Within ML-r2SCAN, Hf$_2$Si [Immm] is found to have a DOS at the Fermi level of 0.43 per eV per atom.

Within ML-r2SCAN, GaPd$_3$La [Cm] is found to have an interband contribution to ε$_2$ at 1.5 eV of 23.

MnLa$_{15}$ [P$\bar{6}$m2] was studied in ML-r2SCAN, where its largest principal value of ω$_p$ equals 2.2 eV.

Ta6MnC4 [Cmcm] was studied in ML-r2SCAN, where its light transmittance τ$_v$ of a 10 nm layer equals 22 %.